Predictions of a model fitted to DFT for real and hypothetical materials (not first-principles results)

| Formula | Symmetry | Theory | Electron-phonon resistivity at 300 K [μΩ cm] |
|---|---|---|---|
| Ti$_4$VCN$_4$ | I4/mmm, tetragonal | ML-DFT (r2SCAN) | 31.3 |
| Sr$_3$CuP$_2$ | P3m1, trigonal | ML-DFT (r2SCAN) | 51 |
| Hf$_8$Zr$_8$Ga$_7$N$_7$ | Fm$\bar{3}$m, cubic | ML-DFT-PBEsol | 99 |
| La$_4$ScSi$_3$Pd$_6$Pt$_5$ | C2/c, monoclinic | ML-DFT-PBEsol | 73 |
| HfAgZn | P$\bar{6}$m2, hexagonal | ML-DFT (r2SCAN) | 26.1 |
| ZrPd2 | Amm2 | ML-DFT (r2SCAN) | 25.1 |
| La$_{12}$Hf$_4$Ge$_4$B$_4$N$_7$ | R3m, rhombohedral | ML-DFT (r2SCAN) | 99 |
| SrMgAuSi$_2$ | I$\bar{4}$m2, tetragonal | ML-DFT (r2SCAN) | 15.3 |
| CrSe$_2$ (chromium diselenide) | Pnma, orthorhombic | ML-DFT-PBEsol | 99 |
| Mo$_2$CoB$_2$ | Immm, orthorhombic | ML-DFT (r2SCAN) | 19.7 |
| TmPt$_3$Si | P4mm, tetragonal | ML-DFT (r2SCAN) | 16.8 |
| IrPd | C2/m, monoclinic | ML-DFT-PBEsol | 13.2 |
| Cr$_3$ZrN$_4$ | Pm$\bar{3}$m, cubic | ML-DFT (r2SCAN) | 42.8 |
| Pd4Te3 | I-43d | ML-PBEsol with spin–orbit coupling | 63 |
| NaNi$_2$Sb$_3$ | P6$_3$/mmc, hexagonal | ML-DFT (r2SCAN) | 29.8 |
| LaMg2 | P63/mmc | ML-PBEsol with spin–orbit coupling | 126 |
| Sr$_3$Zr$_5$CuNi$_9$As$_6$ | P1, triclinic | ML-DFT (r2SCAN) | 113 |
| GdPaSi$_3$Ge | P$\bar{6}$m2, hexagonal | ML-DFT (r2SCAN) | 36.9 |
| Pd$_{14}$SnS | Amm2, orthorhombic | ML-DFT (r2SCAN) | 50 |
| HfH2 | I4/mmm | ML-DFT (r2SCAN) | 14.2 |
| Sc$_2$MgN | Cmcm, orthorhombic | ML-DFT (r2SCAN) | 37.3 |
| HfTa$_3$C$_4$ | R$\bar{3}$m, rhombohedral | ML-DFT (r2SCAN) | 22.9 |
| SnP (tin monophosphide) | P2$_1$3, cubic | ML-PBEsol with spin–orbit coupling | 24.2 |
| AlZnSnPt$_2$ | P3, trigonal | ML-DFT (r2SCAN) | 13.8 |